# Approximate values from a learned model for real and hypothetical materials (not first-principles results)

formula	space group	theory	resistivity times mean free path [×10⁻¹⁶ Ω m²]
Rh$_{14}$Ir$_{7}$Re$_{3}$	P4/mmm, #123	ML-r2SCAN meta-GGA	6.8
Mn$_{4}$Cu$_{2}$Sc$_{3}$	Cm, #8	ML-r2SCAN meta-GGA	26.7
AlPd$_{5}$Y	P4/mmm, #123	ML-r2SCAN meta-GGA	18.7
Ga$_{3}$ZnSc$_{3}$	C2/m, #12	ML-r2SCAN meta-GGA	26.2
HfNi9Si2	P4/mmm	ML-r2SCAN meta-GGA	27.5
CrNiTe4	C2/m	ML-r2SCAN+rVV10	27.0
Hf$_{2}$Ni$_{3}$Sr	C2/m, #12	ML-r2SCAN meta-GGA	21.1
TaMo	Cmmm	ML-r2SCAN meta-GGA	6.9
Au$_{2}$Ni$_{6}$GaIn$_{2}$	P$\bar{3}$m1, #164	ML-r2SCAN meta-GGA	11.5
Mo$_{5}$TaC$_{3}$	C2/m, #12	ML-r2SCAN meta-GGA	12.3
SnCu$_{18}$Ga$_{2}$Ge$_{3}$	Pmm2, #25	ML-r2SCAN meta-GGA	11.4
ThTe$_{2}$Cl$_{2}$	C2/m, #12	ML-r2SCAN+rVV10	42.7
Pd2OF3	Pm	ML-r2SCAN meta-GGA	121
SnAgGa$_{2}$Ge	P4/mbm, #127	ML-r2SCAN meta-GGA	11.4
Pt$_{3}$PdSi	I4mm, #107	ML-r2SCAN meta-GGA	10.9
KBeSi$_{4}$Ir$_{4}$	P4/mmm, #123	ML-r2SCAN meta-GGA	19.8
In2Ag4PdPt2	Imm2	ML-r2SCAN meta-GGA	12.5
La7Mn10C2	C2/m	ML-r2SCAN meta-GGA	49.2
ZnZr$_{3}$Mn$_{2}$	P4/mmm, #123	ML-r2SCAN meta-GGA	13.7
Pd$_{2}$TaSc$_{5}$CN$_{3}$	C2/m, #12	ML-r2SCAN meta-GGA	20.9
Pd$_{6}$NiSr$_{3}$Ba$_{2}$	P4/mmm, #123	ML-r2SCAN meta-GGA	47.6
ZrLa	Cmcm, #63	ML-r2SCAN meta-GGA	13.6
Pt$_{2}$PdMg$_{4}$	R$\bar{3}$m, #166	ML-r2SCAN meta-GGA	14.6
Pt$_{4}$RuFe$_{5}$	P4/mmm, #123	ML-r2SCAN meta-GGA	12.8
GaCuIrHf	F$\bar{4}$3m, #216	ML-r2SCAN meta-GGA	11.6
Pd$_{8}$Cu$_{4}$Co$_{3}$Fe$_{3}$Zr$_{18}$	C2/m, #12	ML-r2SCAN meta-GGA	24.9
In$_{4}$Rh$_{2}$Dy$_{5}$	Pbam, #55	ML-r2SCAN meta-GGA	24.9
Pd$_{4}$Ca$_{2}$Ge$_{3}$P	P$\bar{4}$m2, #115	ML-r2SCAN meta-GGA	14.2
PdFe$_{2}$S$_{4}$	Fd$\bar{3}$m, #227	ML-r2SCAN meta-GGA	32.2
CaRhAs2	Cmcm	ML-r2SCAN meta-GGA	17.3
GaAu$_{6}$Nb$_{5}$	Pm$\bar{3}$m, #221	ML-r2SCAN meta-GGA	9.8
Zn$_{3}$CuSc$_{12}$	P4/mmm, #123	ML-r2SCAN meta-GGA	28.9